At the ML-HSE06 on a learned potential's paths level, magnesium vacancy diffusion in Mg₃(BO₃)(PO₄) (space group No. 8) (ion charge: 2, path: the easiest) shows a barrier height for migration of 1.10 eV.
At the ML-r2SCAN meta-GGA level, Cs₂SbF₅ (space group No. 63) shows an incompressibility of 20.1 GPa.
According to ML-r2SCAN meta-GGA, a (001) slab of lanthanum rhodate (space group No. 74) has a surface energy σ of 1.59 J m-2.
According to ML-r²SCAN+rVV10, C₇H₉KO₉S (space group No. 2) has a hole mass of 10.7 mₑ.
At the ML-r2SCAN meta-GGA level, a (011̄2) slab of KP₃ (space group No. 146) shows a F adsorption energy (r2SCAN) of -0.76 eV.
According to ML-r²SCAN+rVV10, AlNbMoO₇ (space group No. 14) has a heat of formation of -2.68 eV/atom.
According to ML-r2SCAN meta-GGA, a (041) slab of CaAg₄In₈ (space group No. 55) has a work function φ of 4.01 eV.
At the ML-r2SCAN meta-GGA level, amorphous Co₈₃Ni₁₁Si₆ alloy (remark: a learned potential made the glass) shows a mass density (ρ) of 8.63 g/cc.
At the ML-r2SCAN meta-GGA level, Li₆LaIn₃Te₃As₄ (space group No. 2) shows an incompressibility of 35.5 GPa.
According to ML-r²SCAN+D4, a (100) slab of hafnium titanate (space group No. 119) has an ionization energy of 6.98 eV.
At the ML-r2SCAN meta-GGA level, a (101) slab of YNbC₂ (space group No. 62) shows a surface energy σ of 1.80 J m-2.
According to ML-r²SCAN+rVV10 with HSE06 band edges, a mercury vacancy in Ag₂HgHfTe₃S (space group No. 8) (in the growth that favours it most) (remark: further charges may be stable) has a defect formation energy at mid-gap of 0.64 eV.